Crystal	Symmetry	Case	Method	Remark	Result
Br16Cd3Zn5	C2, #5	-	ML-r2SCAN	without LO-TO splitting	ω_max(Γ) 237 cm^-1
Nb3Hf electrode on Al2O3	-	-	ML-r2SCAN	a learned potential made the glass	work of separation with slabs frozen at the interface geometry 3.2 J/m^2
NbAu2 on top of InGaAs2(110)	-	-	ML-r2SCAN with HSE06 band edges	this method failed a lab check	n-type barrier height 0.0 eV
PtTe2 on AlGaN2(0001)	-	-	ML-r2SCAN with HSE06 band edges	this method failed a lab check	n-type barrier height 1.0 eV
Nb2AlC(0001) (P63/mmc) on top of Ag2BaSnS4(001) (I222)	-	-	ML-r2SCAN+rVV10	this method failed a lab check	work of separation 2.8 J/m^2
Rh4MnFe	P4/mmm	(212) surface	ML-r2SCAN	-	r2SCAN-calculated nitrogen adsorption energy ΔE_N -0.9 eV
(10-17) Fe4Ga2Os surface	R-3m, #166	-	ML-r2SCAN	-	work function 4.6 eV
(102) As2BaLa2O9 surface	I4/mmm, #139	from the bulk band edges	ML-HSE06	-	VBM depth below vacuum 7.2 eV
Ge2PtS2Te2	C2/m, #12	Ge vacancy	ML-DD-RSH-CAM	further charges may be stable	(0/-) acceptor level above the valence band 0.3 eV
Ir(111) on MgF2(110)	-	-	ML-r2SCAN+rVV10	this method failed a lab check	work of separation 0.6 J/m^2
(10-1) Ba2Cd3Hf3O15Zr2 surface	C2/c, #15	-	ML-r2SCAN+U	-	VBM depth below vacuum 5.6 eV
BaMg2Sn2	I4/mmm	(103) surface	ML-r2SCAN	-	surface energy σ 0.5 J/m^2
IrSiU	Pnma, #62	-	ML-r2SCAN	without LO-TO splitting	ω_max(Γ) 362 cm^-1
Si0.48Ti0.24Al0.21B0.07O1.86 glass	-	-	ML-r2SCAN with HSE06's shift	a learned potential made the glass; this method failed a lab check	estimated optical band gap E_g from the Tauc plot 4.6 eV
Pt(111) on diamond-type C(111)	-	-	ML-r2SCAN+rVV10	this method failed a lab check	work of separation 2.1 J/m^2
Pbcn FeAl3Si2(001) on I-42d CaGeN2(001)	-	-	ML-r2SCAN+rVV10 with HSE06 band edges	this method failed a lab check	n-type barrier height 1.8 eV